# Learned estimates of DFT results for possibly hypothetical materials (not calculations)

Task: estimate the ML-HSE06 result for Zn3WN4 (P-43m).
Answer: predicted least direct gap 3.72 eV

Task: estimate the ML-r2SCAN+rVV10 result for WHf2Te2 (I4/mmm, no. 139).
Answer: wavelength (dip in reflectance) 546 nm